Learned estimates of DFT results

According to ML-r2SCAN meta-GGA, rhombohedral AlCaO$_{6}$SrTa in R3, no. 146 has an electron effective mass of 1.53 m₀.
According to ML-HSE06 with spin-orbit coupling where it matters, over all directions, Cs8KRb7Au16O16 in Amm2 has an electron effective mass of 0.92 m₀.
According to ML-r2SCAN meta-GGA, hexagonal calcium lithium arsenide (CaLiAs) in P6$_{3}$mc, no. 186 has an electron effective mass of 0.53 m₀.
According to ML-r2SCAN+U, Sr2U2O7 in Imma has an electron effective mass of 2.73 m₀.
At the ML-r2SCAN+rVV10 level, cubic rubidium silver hafnium selenide (RbAg$_{3}$HfSe$_{4}$) in P$\bar{4}$3m, no. 215 shows an electron effective mass of 0.29 m₀.
At the ML-r2SCAN meta-GGA level, cubic potassium nickel barium hydride (K$_{2}$NiBaH$_{6}$) in Fm$\bar{3}$m, no. 225 shows an electron effective mass of 0.62 m₀.
According to ML-r2SCAN meta-GGA, ThMgAsN in R-3m has an electron effective mass of 0.67 m₀.
According to ML-r2SCAN meta-GGA, tetragonal aluminum titanium niobium oxide (AlTiNbO$_{6}$) in P4$_{2}$nm, no. 102 has an electron effective mass of 1.79 m₀.
According to ML-r2SCAN+rVV10, monoclinic H$_{18}$N$_{2}$O$_{3}$P$_{16}$ in P2$_{1}$, no. 4 has an electron effective mass of 4.5 m₀.
According to ML-r2SCAN meta-GGA, orthorhombic francium potassium yttrium fluoride (Fr$_{2}$KYF$_{6}$) in Cmcm, no. 63 has an electron effective mass of 0.46 m₀.
According to ML-r2SCAN meta-GGA, KLi3Be2O4 in P321 has an electron effective mass of 0.61 m₀.
According to ML-HSE06 with spin-orbit coupling where it matters, over all directions, trigonal H$_{4}$Mg$_{3}$O$_{5}$ in P$\bar{3}$m1, no. 164 has an electron effective mass of 0.48 m₀.
At the ML-r2SCAN meta-GGA level, CsK2CdH5 in I4/mcm shows an electron effective mass of 0.67 m₀.
At the ML-r2SCAN meta-GGA level, tetragonal ordered CuI$_{0.75}$Br$_{0.25}$ in I$\bar{4}$2m, no. 121 shows an electron effective mass of 0.198 m₀.
At the ML-r2SCAN meta-GGA level, triclinic Na$_{4}$O$_{15}$Sc$_{8}$Se$_{14}$Y$_{10}$ in P$\bar{1}$, no. 2 shows an electron effective mass of 1.16 m₀.
At the ML-r2SCAN+U level, SrNiPtO4 in Imma shows an electron effective mass of 1.23 m₀.
At the ML-r2SCAN+rVV10 level, tetragonal ordered Rb$_{0.5}$K$_{0.5}$LiSe in P4mm, no. 99 shows an electron effective mass of 0.30 m₀.
At the ML-r2SCAN meta-GGA level, orthorhombic potassium mercury vanadium oxide (KHgVO$_{4}$) in Cmcm, no. 63 shows an electron effective mass of 1.36 m₀.
At the ML-r2SCAN meta-GGA level, tetragonal titanyl fluoride in P4/mmm, no. 123 shows an electron effective mass of 1.01 m₀.
According to ML-r2SCAN+U, without spin-orbit coupling, over all directions, monoclinic lanthanum nickel manganese oxide has an electron effective mass of 1.29 m₀.
At the ML-r2SCAN+rVV10 level, hexagonal Ge$_{3}$K$_{3}$P$_{2}$Sb in P$\bar{6}$, no. 174 shows an electron effective mass of 0.45 m₀.
At the ML-r2SCAN meta-GGA level, monoclinic magnesium orthophosphate in P2$_{1}$/c, no. 14 shows an electron effective mass of 0.49 m₀.
At the ML-r2SCAN meta-GGA level, orthorhombic ordered ZnGe$_{0.5}$Si$_{0.5}$N$_{2}$ in Pmn2$_{1}$, no. 31 shows an electron effective mass of 0.262 m₀.
At the ML-r2SCAN+rVV10 level, monoclinic Al$_{2}$Ca$_{2}$LaS$_{8}$Y in P2$_{1}$/m, no. 11 shows an electron effective mass of 0.73 m₀.
According to ML-r2SCAN meta-GGA, orthorhombic strontium calcium palladium oxide (Sr$_{2}$CaPd$_{3}$O$_{6}$) in Fmmm, no. 69 has an electron effective mass of 2.21 m₀.
According to ML-r2SCAN meta-GGA, tetragonal cesium indium fluoride (Cs$_{3}$InF$_{6}$) in I4/mmm, no. 139 has an electron effective mass of 0.55 m₀.
According to ML-r2SCAN meta-GGA, monoclinic BeFeGe$_{3}$S$_{3}$ in P2$_{1}$/m, no. 11 has an electron effective mass of 1.13 m₀.
According to ML-r2SCAN+rVV10, Mn2AlTlTe4 in C2/m has an electron effective mass of 0.80 m₀.
At the ML-r2SCAN meta-GGA level, tetragonal ordered BeSe$_{0.5}$S$_{0.5}$ in P$\bar{4}$m2, no. 115 shows an electron effective mass of 0.36 m₀.
According to ML-r2SCAN+rVV10, orthorhombic stannous chlorophosphate in Cmcm, no. 63 has an electron effective mass of 0.59 m₀.
According to ML-r2SCAN+rVV10, tetragonal ordered Tl$_{2}$Sn$_{0.6}$Ge$_{0.4}$HgS$_{4}$ in I$\bar{4}$2m, no. 121 has an electron effective mass of 0.49 m₀.
According to ML-r2SCAN meta-GGA, orthorhombic manganese technetium nickel oxide (Mn$_{3}$Tc$_{4}$Ni$_{3}$O$_{20}$) in Ibam, no. 72 has an electron effective mass of 7.0 m₀.